Calculated results with some random noise added

formula	symmetry	system	functional	remark	result
wurtzite gallium nitride	-	B atom occupying a Ga lattice site neighboring a Mn atom occupying a Ga lattice site	approximate HSE06 hybrid DFT	-	pairing energy (energy cost of separating the pair) for Fermi level at the valence band maximum 0.32 eV
diamond cubic Si	Fd-3m	Ge on Si's site next to N on Si's site	approximate HSE06 hybrid DFT	-	pairing energy (energy cost of separating the pair) for Fermi level at the conduction band minimum 0.24 eV
sinoite (disilicon dinitride oxide)	-	antisite N on the O sublattice neighboring antisite N on the O sublattice	approximate HSE06 hybrid DFT	-	E(2+/+) - E_VBM 0.34 eV
θ-alumina	-	N atom occupying an O lattice site neighboring a N atom occupying an O lattice site	approximate HSE06 hybrid DFT	-	pairing energy (energy cost of separating the pair) for N_O⁺ + N_O²⁺ -> (N_O-N_O)³⁺ 2.97 eV
monoclinic HZO (HfZrO₄)	Pc, no. 7	C atom occupying an O lattice site neighboring a F atom occupying an O lattice site, compositionally ordered alloy	approximate HSE06 hybrid DFT	the host may rearrange around C_O–F_O(+5)	E(5+/3+) - E_VBM 2.89 eV
h-BN	P63/mmc	Al on B's site	approximate HSE06 hybrid DFT	some electrons of Al_B(-2) may be the host's own	E(0/2−) - E_VBM 4.86 eV
fcc copper	Fm-3m, no. 225	Heᵢ migration	approximate r2SCAN meta-GGA	-	energy barrier for three-dimensional migration 0.12 eV
hexagonal germanium dioxide	-	oxygen divacancy	approximate HSE06 hybrid DFT	-	E_CBM - E(0/−) 0.13 eV
cubic calcium fluoride (CaF₂)	Fm-3m, no. 225	La atom occupying a Ca lattice site neighboring interstitial F	approximate HSE06 hybrid DFT	the host may rearrange around La_Ca–F_i(-1); the host may rearrange around La_Ca–F_i(-2)	E(−/2−) - E_VBM 9.46 eV
rutile (titanium dioxide)	-	oxygen divacancy	approximate HSE06 hybrid DFT	sensitive to the host's soft mode	pairing energy (energy cost of separating the pair) for V_O⁰ + V_O⁰ -> (V_O-V_O)⁰ 0.01 eV
zircon (ZrSiO₄)	-	O monovacancy	approximate HSE06 hybrid DFT	-	E(2+/0) - E_VBM 3.87 eV
monoclinic IGZO (InGaZnO₄)	P2/m, no. 10	Al atom occupying a Ga lattice site neighboring a N atom occupying an O lattice site, compositionally ordered alloy	approximate HSE06 hybrid DFT	-	E(2+/0) - E_VBM 1.06 eV
monoclinic hafnium oxide	-	Ca atom occupying a Hf lattice site neighboring an In atom occupying a Hf lattice site	approximate HSE06 hybrid DFT	the host may rearrange around Ca_Hf–In_Hf(0); the host may rearrange around Ca_Hf(0)	pairing energy (energy cost of separating the pair) for Ca_Hf⁰ + In_Hf⁰ -> (Ca_Hf-In_Hf)⁰ 0.93 eV
wurtzite AlN	P63mc	Zr on Al's site next to interstitial N	approximate HSE06 hybrid DFT	-	pairing energy (energy cost of separating the pair) for neutral defects 4.03 eV
cubic diamond (carbon)	-	Mg substitutional neighboring a Sn substitutional	approximate HSE06 hybrid DFT	-	acceptor ionization energy (0/−) 4.65 eV
beta-silicon nitride	-	Mg atom occupying a Si lattice site neighboring a N monovacancy	approximate HSE06 hybrid DFT	-	E(2−/3−) - E_VBM 4.6 eV